amorphous Sc2Si2O7 gate dielectric on GaAs
functional: ML-r²SCAN with hybrid band edges, after melting in r²SCAN
remark: this method failed a lab check
electron barrier: 2.81 eV

IrSn2 on Si(110), with segregated W
functional: ML-DFT (r2SCAN)
interface energy: 0.89 J/m²

Si(111)–Nb2Se3 interface, with Sb segregated at the interface
functional: ML-r²SCAN with HSE06 band edges
remark: this method failed a lab check
electron barrier: 0.31 eV

bilayer PBr3
functional: ML-r²SCAN+rVV10
remark: this method failed a lab check
work of separation: 0.178 J/m²